{"formula": "Ca2Pt6Si", "sg": "C2/m", "xc": "ML-r2SCAN", "interband ε2 (0.5 eV)": 50}
{"formula": "Ca2Mn3Al4Ge", "sg": "P-4m2", "xc": "ML-r2SCAN", "interband ε2 (0.5 eV)": 46}
{"formula": "Au3Cu2In3", "sg": "P1", "xc": "ML-r2SCAN", "interband ε2 (0.5 eV)": 117}
{"formula": "Mg8Mn8AgPd", "sg": "I4/mmm", "xc": "ML-r2SCAN", "interband ε2 (0.5 eV)": 82}
{"formula": "Pd4Cu3In", "sg": "I4/mmm", "xc": "ML-r2SCAN", "interband ε2 (0.5 eV)": 32.9}
{"formula": "Ba6Mg4ZnMo3Au8", "sg": "P-6m2", "xc": "ML-r2SCAN", "interband ε2 (0.5 eV)": 53}
{"formula": "Te3Zn2Al", "sg": "P4/mmm", "xc": "ML-r2SCAN", "interband ε2 (0.5 eV)": 5.2}
{"formula": "GaBSb8P7Pt7", "sg": "P2_12_12_1", "xc": "ML-r2SCAN+rVV10", "interband ε2 (0.5 eV)": 20.2}
{"formula": "TaRh2Cu", "sg": "P4/mmm", "xc": "ML-r2SCAN", "interband ε2 (0.5 eV)": 8.0}
{"formula": "Na3F", "sg": "P2_1/m", "xc": "ML-r2SCAN", "interband ε2 (0.5 eV)": 9.6}
{"formula": "TiNbWV", "sg": "F-43m", "xc": "ML-r2SCAN", "interband ε2 (0.5 eV)": 101}
{"formula": "Ir2ScSi", "sg": "P4/mmm", "xc": "ML-r2SCAN", "interband ε2 (0.5 eV)": 19.2}
{"formula": "In2Cu2Ni3Pd2Pt3", "sg": "Pmmm", "xc": "ML-r2SCAN", "interband ε2 (0.5 eV)": 86}
{"formula": "Hf3Zr2Ti4Sb2C3N4", "sg": "R32", "xc": "ML-r2SCAN", "interband ε2 (0.5 eV)": 66}
{"formula": "Sc6Fe5", "sg": "Immm", "xc": "ML-r2SCAN", "interband ε2 (0.5 eV)": 61}
{"formula": "La4NdMg2Rh2", "sg": "Amm2", "xc": "ML-r2SCAN", "interband ε2 (0.5 eV)": 87}
{"formula": "Au2ZrGa", "sg": "P6_3/mmc", "xc": "ML-r2SCAN", "interband ε2 (0.5 eV)": 24.7}
{"formula": "Sc6RhZn5", "sg": "Cmmm", "xc": "ML-r2SCAN", "interband ε2 (0.5 eV)": 49}
{"formula": "LuCuZr2", "sg": "Immm", "xc": "ML-r2SCAN", "interband ε2 (0.5 eV)": 64}
{"formula": "TiCr2C2H", "sg": "P-3m1", "xc": "ML-r2SCAN", "interband ε2 (0.5 eV)": 48}
{"formula": "Sr2Ga4Mg3Ge", "sg": "P-4m2", "xc": "ML-r2SCAN", "interband ε2 (0.5 eV)": 54}
{"formula": "YAu2Sb", "sg": "Cmcm", "xc": "ML-r2SCAN", "interband ε2 (0.5 eV)": 38.9}
{"formula": "BaHfAuSb2", "sg": "P2_1/m", "xc": "ML-r2SCAN+rVV10", "interband ε2 (0.5 eV)": 14.1}
{"formula": "Sr32ZnIr4Pt7Au4", "sg": "Imm2", "xc": "ML-r2SCAN", "interband ε2 (0.5 eV)": 46}
{"formula": "La2GdMg2Sn2Au2", "sg": "P63/mmc", "xc": "ML-r2SCAN", "interband ε2 (0.5 eV)": 25.1}
{"formula": "Pd4Ag3Ge", "sg": "I4/mmm", "xc": "ML-r2SCAN", "interband ε2 (0.5 eV)": 53}
{"formula": "Hf5Nb6In2N5", "sg": "Cm", "xc": "ML-r2SCAN", "interband ε2 (0.5 eV)": 60}
{"formula": "HfRh2Al", "sg": "R-3m", "xc": "ML-r2SCAN", "interband ε2 (0.5 eV)": 20.8}
{"formula": "RhZn2", "sg": "R-3", "xc": "ML-r2SCAN", "interband ε2 (0.5 eV)": 43.3}
{"formula": "Zr3PtAg2In3", "sg": "P-62m", "xc": "ML-r2SCAN", "interband ε2 (0.5 eV)": 39.0}
{"formula": "CuRh2Se4", "sg": "C2/m", "xc": "ML-r2SCAN", "interband ε2 (0.5 eV)": 34.8}
{"formula": "V3Ir5", "sg": "Cmmm", "xc": "ML-r2SCAN", "interband ε2 (0.5 eV)": 81}